# Properties predicted by machine learning for possibly hypothetical materials (not calculations)

At the ML-r²SCAN+rVV10 with HSE06 band edges level, Li2S(110) with a Pt(111) overlayer (remark: this method failed a lab check) shows an n-SBH of 1.9 eV. According to ML-r²SCAN+rVV10 with HSE06 band edges, MgCl2(0001) with a Ti3Al(0001) overlayer (remark: this method failed a lab check) has an n-SBH of 1.5 eV. According to ML-r²SCAN+rVV10 with HSE06 band edges, BaZrO3(100) with a TiSb2(110) overlayer (remark: this method failed a lab check) has an n-SBH of 1.1 eV. According to ML-r²SCAN+rVV10 with HSE06 band edges, Ag2BaSiS4(010) [Pmn21] with a Pt(111) overlayer (remark: this method failed a lab check) has an n-SBH of 1.7 eV. According to ML-r²SCAN+rVV10 with HSE06 band edges, MgTe2(100) with an Y2BiO2(101) overlayer (remark: this method failed a lab check) has an n-SBH of 0.9 eV. According to ML-r²SCAN+rVV10 with HSE06 band edges, Ba2ZrS4(001) with a Ti2GaC(0001) overlayer (remark: this method failed a lab check) has an n-SBH of -1.1 eV. According to ML-r²SCAN+rVV10 with HSE06 band edges, CdZnTe2(001) [zincblende (100)] with a Cu6Sn5(001) overlayer (remark: this method failed a lab check) has an n-SBH of 0.8 eV. At the ML-r²SCAN+rVV10 with HSE06 band edges level, CdSnAs2(110) with a NiAl(110) overlayer (remark: this method failed a lab check) shows an n-SBH of -0.5 eV.